Within an ML model of a learned potential, a-Se-Ge-As (37 at.% Ge and 7 at.% As, balance Se) is found to have a ρ of 4.4 g cm⁻³.
Within an ML model of a learned potential, a-Sb-Ge-Te-Ga-Sc (24 at.% Ge, 22 at.% Te, 9 at.% Ga and 7 at.% Sc, balance Sb) is found to have a ρ of 5.5 g cm⁻³.